Estimated by a model fitted to DFT

- zinc blende gallium arsenide (space group #216), C(As)–Ga(As): ML-HSE06 complex binding energy (positive if bound) for neutral pair from neutral constituents 0.67 eV
- α-quartz silica (space group #154), Sc(Si)–Fe(i): ML-HSE06 (remark: shallow levels aren't counted) (+/0) level's depth below the conduction band minimum 4.84 eV
- monoclinic ZrO2 (space group P21/c), Ta on Zr's site next to Ta on Zr's site: surrogate HSE06 complex binding energy (positive if bound) for neutral pair from neutral constituents 0.16 eV
- HfO2 (space group P21/c), Cu migration by the interstitial mechanism, monoclinic, charge -1: surrogate HSE06 migration barrier 1.98 eV
- ordered Hf0.5Zr0.5O2 (space group #7), Ge(Zr)–O(i), ordered alloy phase: surrogate HSE06 complex binding energy (positive if bound) for Ge(Zr)^0 + O(i)^0 ⇌ (Ge(Zr)–O(i))^0 0.52 eV
- alpha-Al2O3 (space group R-3c), Y on Al's site next to interstitial C: ML-predicted HSE06 complex binding energy (positive if bound) for Y(Al)^0 + C(i)^+ ⇌ (Y(Al)–C(i))^+ 0.35 eV
- 4H-SiC (space group P63mc), Ag on C's site next to Br on C's site: estimated HSE06 complex binding energy (positive if bound) for neutral pair from neutral constituents 3.9 eV
- silicon-I, Pd(Si)–Se(Si): estimated HSE06 complex binding energy (positive if bound) for EF at midgap 1.34 eV
- hexagonal lanthanum oxide (space group #164), P(La)–S(O): ML-HSE06 (remark: shallow levels aren't counted) (6+/4+) level's depth below the conduction band minimum 3.87 eV
- 2H-aluminum nitride, C(N)–Mo(Al): surrogate HSE06 (remark: shallow levels aren't counted) (2+/+) level's depth below the conduction band minimum 3.99 eV
- Si2N2O (space group Cmc21), F on N's site next to Ga on Si's site: estimated HSE06 (remark: shallow levels aren't counted) (+/−) level relative to the valence band maximum 3.77 eV
- α-gallium nitride, W(Ga)–H(i): ML-predicted HSE06 (remark: shallow levels aren't counted) (3+/2+) level relative to the valence band maximum 0.87 eV